| Formula | Space group | Case | Theory | Remark | Result |
|---|---|---|---|---|---|
| orthorhombic Al1 Ba2 Lu1 Se5 | Cmc21 | at a temperature of 300 K | ML-r²SCAN+rVV10 | - | κ_lat without phonon-isotope scattering 2.0 W/m-K |
| BaTiO3/K0.5Na0.5SbO3 heterojunction on a (001) PbSnO3 substrate | - | - | an ML model of a dielectric-dependent hybrid+SOC | this method failed a lab check | valence band offset E_v(first layer) − E_v(second layer) 0.6 eV |
| tetragonal As2 La1 Os2 | I4/mmm | neutral lanthanum vacancy, La-rich chemical potentials | ML-r²SCAN | - | E_form 3.8 eV |
| Ga4AlP5 | R3m | P on Al's site | ML-HSE06 | further charges may be stable | (+/0) thermodynamic transition level above the valence band edge 1.4 eV |
| tetragonal Ge1 Mg1 N2 | I41/amd | (0 0 1) surface, from the bulk band edges | ML-r²SCAN | - | ionization potential 4.7 eV |
| C11K11Fe3O | P21 | - | ML-r²SCAN+rVV10 | - | formation energy 0.0 eV per atom |
| amorphous Si48Hf42Y5Mg5 oxide | - | - | ML-r²SCAN | a learned potential made the glass | ε_s 10 |
| amorphous Be0.8Al0.2O1.1 on Si3Ge | - | - | ML-r²SCAN with hybrid band edges | a learned potential made the glass; this method failed a lab check | ΔE_c (insulator minus the semiconductor) 2.8 eV |
| CoSn2 on SiGe(110) | - | - | ML-r²SCAN | - | interfacial energy 0.7 J m-2 |
| non-crystalline Te–In–Ga–O (19.2 at.% Te, 10.1 at.% In, 6.9 at.% Ga and 63.8 at.% O) | - | - | ML-r²SCAN+rVV10 | a learned potential made the glass | energy of formation ΔE_f -1.5 eV per atom |
| rhombohedral Ag8 F30 Pd6 Y1 | R-3 | (0001) surface | ML-r²SCAN | - | workfunction 6.4 eV |
| LaAl0.25In0.75O3/SrHfO3 heterojunction on a (001) SrTiO3 substrate | - | - | an ML model of a dielectric-dependent hybrid+SOC | this method failed a lab check | valence band offset E_v(first layer) − E_v(second layer) 0.8 eV |
| rhombohedral Lu4 O14 Sn3 Ti1 | R-3m | (01-12) surface, from the bulk band edges | ML-HSE06 | - | ionization potential 7.0 eV |
| gamma-Cu2V2O7 | - | (-1 1 2) surface, from the bulk band edges | ML-HSE06 | - | ionization potential 8.3 eV |
| Pd4S (001)/Ba3As14 (010) stack | - | - | ML-r²SCAN+rVV10 with HSE06 band edges | this method failed a lab check | electron Schottky barrier 1.0 eV |
| rhombohedral Pt9 Si6 Sn2 Zn9 Zr1 | R32 | - | ML-r²SCAN | - | G-modulus 44 GPa |